# Estimates from a network trained on simulations for possibly hypothetical materials (not first-principles results)

ML-r²SCAN run on Pd6La2Ge (R-3m) finished: predicted VBM–CBM gap = 0.00 eV
ML-HSE06 with spin-orbit coupling where it matters, over all directions run on Al2Hg3Se6 (R3) finished: me* = 0.148 m_e
ML-r2SCAN and r2SCAN+rVV10 run on Ba2Sb2O2Se3 (C2/m) finished: ε(0) = 60.8
ML-r²SCAN run on Ta2Ca4O9 (P-3c1), V_O^0, O-rich finished: formation energy E_f = 6.61 eV
ML-r2SCAN+U run on Ni8Co4TlNa2KO24 (P1) finished: bulk modulus B0 = 75 GPa
ML-r²SCAN run on V2ZrBaO8 (P-3m1) finished: hole mass = 2.48 m_e
ML-r2SCAN+rVV10 with HSE06 band edges run on P4/nmm PrOBr (001) grown on P-4m2 Si3Ge (112) [diamond structure (110)], coincidence cell 4 (remark: 4f levels left out) finished: valence-band edge of the film above that of the substrate = -2.57 eV
ML-r²SCAN run on CoNiSc2C2 (P4/nmm) finished: bulk modulus B0 = 163 GPa
ML-r²SCAN run on GaPdYSr (F-43m) finished: plasma frequency ωp = 4.65 eV
ML-r2SCAN+U run on CrNa2O4 (Cmcm), (110) surface plane finished: ionization potential (IP) = 6.81 eV
ML-r²SCAN run on NbCd deposited on a-ZrO2 (remark: a learned potential made the glass; this method failed a lab check) finished: effective metal work function = 3.85 eV
ML-HSE run on Ca2In2O5 (Ima2), (010) surface, from the bulk band edges finished: ionization potential (IP) = 6.54 eV